Estimates, from a fitted model

ML-estimated direct gap [eV]
MnGe3P3: 0.97
Ce₂F₈MnN₂Rb₂: 3.15
Bi2CN3: 2.44
Bi2Cl8Ga2K2S3: 3.55
Eu₂S₃: 1.21
Pb₀.₅Sr₀.₅Ti₀.₉₉Mn₀.₀₁O₃: 3.51
Dy₂SrTe₄: 1.38
Pr0.99Ga1.01O3: 6.06
SrSe3: 1.65
Ag₂I₅Sb: 1.84
Cr₅LiNiS₉: 0.97
N₃WY: 2.52
Al₂Co₃Fe₂O₁₀Tl₂: 2.53
GeS₀.₈Se₀.₂: 1.49
Cs₂AgBiBr₂.₂₃I₃.₇₇: 2.18
As₄NiSe₇: 0.92